Estimates for ideal, clean interfaces

compound; theory; remark; result
Im-3m Cs(100) on Fm-3m Na2Te(111); ML-r2SCAN+rVV10; this method failed a lab check: work of separation; separation work 0.24 J m⁻²
CuS₂(110) on Hf₃Al₃C₅(0001); ML-r2SCAN+rVV10; -; separation work 2.76 J m⁻²
Al(111) on tetragonal MoO₂(100); ML-r2SCAN+rVV10; -; separation work 2.53 J m⁻²
I4/mcm Ba3TiS5(001) on I-42d MgSiAs2(001); ML-r2SCAN+rVV10; -; separation work 1.21 J m⁻²
P-6m2 NbN(10-10) on P6/mmm NbB2(10-11); ML-r2SCAN+rVV10; -; separation work 2.3 J m⁻²
M′-fergusonite-type YTaO₄(1̄11) covered by K(110); ML-r2SCAN+rVV10; this method failed a lab check: a work of adhesion's change between two substrates; ideal work of separation (W_sep) 0.61 J m⁻²
Fm-3m Ag(100) on Pnma Cr3C2(100); ML-r2SCAN+rVV10; -; separation work 2.79 J m⁻²
TiGe₂(010) on Li(110); ML-r2SCAN+rVV10; -; separation work 1.64 J m⁻²
Ge(110) on trigonal SiO₂(101̄1); ML-r2SCAN+rVV10; -; separation work 1.81 J m⁻²
V₃B₂(110) on Ti₃AlC(100); ML-r2SCAN+rVV10; -; separation work 4.93 J m⁻²
Ta₂AlC(0001) on Ru(101̄1); ML-r2SCAN+rVV10; -; separation work 6.56 J m⁻²
IrGe₄(101̄1) on Ni₃P(100); ML-r2SCAN+rVV10; -; separation work 2.52 J m⁻²
LiPd(101̄0) on KNO₃(112̄0); ML-r2SCAN+rVV10; this method failed a lab check: work of separation; separation work 0.66 J m⁻²
ThN(100) on SrHg(100); ML-r2SCAN+rVV10; -; separation work 1.52 J m⁻²
TaP(103) on NiSi(011); ML-r2SCAN+rVV10; -; separation work 2.27 J m⁻²
P42/mnm TiO2(100) on P4/nmm LaOBr(001); ML-r2SCAN+rVV10; -; separation work 0.22 J m⁻²
Al-terminated 211 MAX-type Ti₂AlN(0001) covered by Mg(0001); ML-r2SCAN+rVV10; this method has passed no lab check, and failed one on pairs that react; ideal work of separation (W_sep) 1.55 J m⁻²
Fm-3m TiC(100) on P3121 B2O3(01-11); ML-r2SCAN+rVV10; this method failed a lab check: work of separation; separation work 0.42 J m⁻²
Pd₂₀Te₇(112̄0) on Pm(0001); ML-r2SCAN+rVV10; -; separation work 3.18 J m⁻²
Ir(110) on BaMoO₃(111); ML-r2SCAN+rVV10; -; separation work 4.02 J m⁻²
Fm-3m Ni(110) on Aea2 Si2CN4(100); ML-r2SCAN+rVV10; this method failed a lab check: work of separation; separation work 1.97 J m⁻²
VTc(111) on TlBiS₂(0001); ML-r2SCAN+rVV10; this method failed a lab check: work of separation; separation work 1.65 J m⁻²
Pt(111) on hexagonal YSi₂(101̄0); ML-r2SCAN+rVV10; -; separation work 4.07 J m⁻²
ZnAl₂Se₄(001) on GaP(100); ML-r2SCAN+rVV10; -; separation work 1.26 J m⁻²
AuZn(111) on ZnAl₂O₄(111); ML-r2SCAN+rVV10; this method failed a lab check: work of separation; separation work 2.67 J m⁻²
Pt(100) on Bi₂O₂Se(112); ML-r2SCAN+rVV10; this method failed a lab check: work of separation; separation work 2.03 J m⁻²
P42/mnm Ti2N(210) on R-3c Ga2O3(01-12); ML-r2SCAN+rVV10; this method failed a lab check: work of separation; separation work 3.24 J m⁻²
TiC(100) on HoS(100); ML-r2SCAN+rVV10; -; separation work 1.4 J m⁻²
YGe₃(010) on ScPd₃(100); ML-r2SCAN+rVV10; -; separation work 3.95 J m⁻²
Ti₉Se₂(010) on BaTe₂(112); ML-r2SCAN+rVV10; this method failed a lab check: work of separation; separation work 1.84 J m⁻²
MnIr(110) on RbNdSe₂(101̄4); ML-r2SCAN+rVV10; this method failed a lab check: work of separation; separation work 1.39 J m⁻²
Mo₂B(211) on TbZn(100); ML-r2SCAN+rVV10; -; separation work 3.64 J m⁻²